According to ML-DFT-r2SCAN, CdBe2Te3 [Cmc21, no. 36] has an electronic permittivity by r2SCAN of 7.2.